At the ML-DFT-PBEsol level, a monoclinic IrRhLa2(10-2) slab (#11) shows a surface energy per unit area of 1.0 J/m².

At the ML-r2SCAN+rVV10 level, a monoclinic Hg2Na5Te5(001) slab (#12) shows a surface energy per unit area of 0.3 J/m².

At the ML-DFT (r2SCAN) level, an orthorhombic MnLaSb2(011) slab (#51) shows a surface energy per unit area of 0.8 J/m².

According to ML-DFT (r2SCAN), the (121) surface of BiCuS (P1) has a surface energy per unit area of 0.3 J/m².